| crystal | symmetry | case | method | remark | result |
|---|---|---|---|---|---|
| Zn2InF7(010) | P-1, #2 | - | ML-r2SCAN | - | E_vac − E_VBM 8.91 eV |
| ScCo/InGaAs2 (001) contact | - | - | ML-r2SCAN | - | interface energy -0.17 J/m² |
| face-centered cubic palladium | - | dilute La dopant | ML-r2SCAN | - | heat of solution ΔH_sol from the pure element -2.61 eV |
| amorphous As44Ge23Si12Se21 | - | - | ML-HSE06 | a learned potential made the glass | predicted Eg excluding tail states 1.72 eV |
| AgInS2 (AIS) | R-3m, #166 | (10-11) face | ML-r2SCAN | - | E_vac − E_VBM 5.67 eV |
| Ir | Fm-3m | dilute Zn solute | ML-r2SCAN | - | heat of solution ΔH_sol from the pure element -0.20 eV |
| Sr4ZrOs(11-1) | C2/m, #12 | - | ML-r2SCAN | - | surface energy γ 0.41 J/m² |
| Ca5Ta2Ti2IrO17 | P3m1 | temperature: 300 | ML-r2SCAN | - | isotope-pure κph at room temperature, averaged over directions (BTE, r2SCAN) 3.16 W m-1 K-1 |
| CuTi6NbN8 | Fm-3m, #225 | neutral N monovacancy, in the nitrogen-rich limit | ML-r2SCAN | - | defect formation enthalpy ΔHf 1.23 eV |
| interface between Mo (110) and B-terminated W2B (001) | - | - | ML-r2SCAN+rVV10 | this method failed a lab check | interfacial cleavage energy 5.43 J/m² |
| Sn2O(SO4) (ditin(II) oxide sulfate) | P-421c, #114 | H at an interstitial site | an ML model of the study of a defect (r2SCAN, against HSE06's band edges) | further charges may be stable | formation energy of the defect with the Fermi level at mid-gap, under growth conditions that favour it 1.45 eV |
| Hf5In2B8 | C2/m, #12 | - | ML-r2SCAN | - | predicted electronic band gap 0.00 eV |
| AgPtAsSe2 | Cmc21, #36 | neutral Ag monovacancy, in the silver-rich limit | ML-r2SCAN | - | defect formation enthalpy ΔHf 0.26 eV |
| Nb3Fe12Ni4Pt20W | P4/mmm | Fe and Nb on each other's sites, charge: 0 | ML-r2SCAN | - | site-exchange energy for two neighboring atoms 0.00 eV |
| Sc3Nb3F20(11-2) | P1, #1 | - | ML-r2SCAN | - | E_vac − E_VBM 4.76 eV |
| Co8Zn(110) | I4/mmm, #139 | - | ML-r2SCAN | - | surface energy γ 2.22 J/m² |